Machine-learning estimates, not calculations

wurtzite ZnO in P63mc, Ag on Zn's site next to Te on O's site by surrogate HSE06 => complex binding energy (> 0 is attractive) for Ag(Zn)′ + Te(O)× -> (Ag(Zn)-Te(O))′ 0.33 eV
rhombohedral LaAlO₃, (Ba(La) + Hᵢ) complex by surrogate HSE06 => complex binding energy (> 0 is attractive) for Fermi energy at the conduction band edge -0.01 eV
c-In₂O₃, (Be(In) + P(In)) complex by ML-estimated HSE06 => complex binding energy (> 0 is attractive) for neutral pair from neutral constituents 2.56 eV
4H-SiC, (F(Si) + La(Si)) complex by ML-HSE06 => complex binding energy (> 0 is attractive) for Fermi energy at mid-gap 2.07 eV
HfZrO₄ in Pc, (Na(Zr) + Y(Zr)) complex, ordered alloy by ML-estimated HSE06 => complex binding energy (> 0 is attractive) for Na(Zr)• + Y(Zr)′ -> (Na(Zr)-Y(Zr))× 0.68 eV
quartz-type GeO₂, (C(O) + v(O)) complex by ML-HSE06 => complex binding energy (> 0 is attractive) for C(O)′ + v(O)× -> (C(O)-v(O))′ 1.09 eV
α-Al₂O₃ in R3̄c, (Li(Al) + Naᵢ) complex by ML-estimated HSE06 => complex binding energy (> 0 is attractive) for Fermi energy at the conduction band edge 0.68 eV
low quartz (SiO₂), (Na(Si) + P(Si)) complex by ML-estimated HSE06 => complex binding energy (> 0 is attractive) for neutral pair from neutral constituents 6.48 eV